compound, symmetry, system, functional, remark, result
Ta₂Si on BP (001), -, -, ML-r2SCAN, -, interface energy 1.78 J/m^2
ScAl₃ (100)/CaPdF₆ (01-12), -, -, ML-r2SCAN+rVV10, this method failed a lab check, ideal work of separation 5.88 J/m^2
Li3YLu2Te2O12, P21, -, ML-HSE06, -, predicted energy gap 5.12 eV
amorphous Zn50Sn24Ga22In4 oxide, -, -, ML-r2SCAN+rVV10, a learned potential made the glass, Young's modulus 109 GPa
trigonal HgMnGe₂Te₂O₁₂, P-3, -, ML-r2SCAN+U, -, shear modulus 48.0 GPa
triclinic C₃₀H₄₄P₂PtS₂(001) surface, P-1, -, ML-r2SCAN+rVV10, -, ionisation energy 4.19 eV
"BeSi₃ gate on a-HfO₂, interfacial oxygen 4.5 nm⁻²", -, -, ML-r2SCAN, a learned potential made the glass, unrelaxed W_sep 3.35 J/m^2
cubic KI (potassium iodide), Pm-3m, at a temperature of 300 K, ML-r2SCAN+rVV10, -, lattice thermal conductivity without isotope scattering 1.03 W m⁻¹ K⁻¹